Surrogate-model predictions

Im-3m Cr(100) on F-43m ZnTe(110) by ML-r2SCAN+rVV10 (remark: this method failed a lab check: work of separation) -> work of separation W_sep 1.31 J/m^2
P63/mmc Nb2GaC(0001) on P6/mmm LaZn5(10-10) by ML-r2SCAN+rVV10 -> work of separation W_sep 3.55 J/m^2
orthorhombic FeB (210) deposited on rock-salt LiF (100) by ML-r2SCAN+rVV10 (remark: this method failed a lab check: work of separation) -> work of separation W_sep 0.45 J/m^2
TiO2 (110) (brookite structure)/CoAl (110) interface by ML-r2SCAN+rVV10 (remark: this method failed a lab check: a work of adhesion's change between two substrates) -> work of separation W_sep 1.05 J/m^2
tetragonal BaTiO3 (100) deposited on orthorhombic OsP2 (101) by ML-r2SCAN+rVV10 -> work of separation W_sep 1.76 J/m^2
Fm-3m Ca(111) on R-3m MoB2(10-11) by ML-r2SCAN+rVV10 -> work of separation W_sep 3.11 J/m^2
cubic ScPt (110) deposited on monoclinic Pb2O3 (100) by ML-r2SCAN+rVV10 (remark: this method failed a lab check: work of separation) -> work of separation W_sep 2.72 J/m^2
cubic Ba2MgWO6 (100) deposited on tetragonal BaMoO4 (001) by ML-r2SCAN+rVV10 -> work of separation W_sep 1.09 J/m^2